Estimates, from a fitted model

For each compound: ML-estimated band gap [eV]; ML-estimated hardness [HV]; ML-estimated coefficient of thermal conductivity [W/(m K)]
PbTl4MnS5 1.22 70 0.44
Sn0.21SePb0.79 0.05 54 1.3
WS1.3Se0.7 1.91 561 47
KAg2.98Li0.02Se2 0.98 52 0.37
P0.66Tc0.34 0.62 1500 19
BaCeN2 1.58 618 3.8
WPb2Sn6Er6O26 3.71 900 1.6
GaSe0.96S0.04 2.12 170 11
Sr3In1.7Fe0.3Si3O12 3.38 900 3.1
SnIn2Se4 1.15 140 0.68
ZnEr2S4 2.84 370 2.9
Mg3Ge2P4 1.74 581 5.1
GaKS2 3.65 160 2.8
GaP0.1N0.9 2.87 1600 34
Sn5.14Pt4P6.86 0.35 694 7.2
La1.94Ce0.06Se3 1.73 270 1.1